1. AuS2O6F2 [P-1]: ML-r2SCAN+rVV10 G-modulus 9 GPa
2. K2Sm2IrO7 [Pmma]: ML-r2SCAN and HSE06 low-frequency dielectric constant 15
3. Al5Nb3O12 [P-3c1]: ML-r2SCAN+rVV10 electron band mass 3 m_0
4. Ag2InGaS4 (102) surface [I-4]: ML-r2SCAN+rVV10 E_surf 0.6 J m⁻²